Neural-network predictions.

ML-r2SCAN meta-GGA predicts that trigonal MgMnNi2 intermetallic (space group P-3m1) has a universal anisotropic index of 0.68.